an ML model of the study of adsorption in HSE06+D4 (starting from r²SCAN's structures) gives In$_{2}$SiAg(110) [P4/mmm] an adsorption energy of OH by HSE06+D4 of -0.4 eV.
ML-r2SCAN predicts that Mg16Nb4Cu3Rh [F-43m] has a formation energy of 0.0 eV per atom.